Crystal	Functional	Interface dipole [eV]
Ca4As2O(001)/InAs(110) junction	ML-r²SCAN+rVV10	-1.32
SrO(100)/ZnTe(100) junction	ML-r²SCAN+rVV10	-2.45
Fm-3m LiF(100) on R-3m Bi2Te2S(0001)	ML-r²SCAN+rVV10	-0.15
Rh(100)/SrSnO3(101) junction, coincidence cell 3	ML-r²SCAN+rVV10	0.73
AlSb(110)/cubic CdS(110) junction	ML-r²SCAN+rVV10	-0.02
Fd-3m TiW(111) [bcc (111)] on Pnma MoO3(100)	ML-r²SCAN+rVV10	-3.15
AlP(100)/MgB4(100) junction	ML-r²SCAN+rVV10	1.31
Au(111)/SrO(100) junction, coincidence cell 2	ML-r²SCAN+rVV10	2.03
TaON(100)/Ga2AsP(100) [zincblende (110)] junction, coincidence cell 2	ML-r²SCAN+rVV10	0.19
PbTi3O7(100)/Cu2SiSe3(010) junction	ML-r²SCAN+rVV10	-1.16
VN(100)/SrBi2O4(100) junction	ML-r²SCAN+rVV10	1.08
F-43m InAs(111)A on Pn-3m Cu2O(110), fit 2	ML-r²SCAN+rVV10	0.11
Fd-3m ZnGa2O4(111) on Fd-3m CaAl2O4(111), fit 3	ML-r²SCAN+rVV10	1.44
rhombohedral LaAlO3(01-12)/Ge(100) junction, coincidence cell 3	ML-r²SCAN+rVV10	-2.72
Na3P(0001)/CdSnAs2(110) junction	ML-r²SCAN+rVV10	-2.21
Fm-3m Ac(100) on Fd-3m C(111), fit 2	ML-r²SCAN+rVV10	-3.51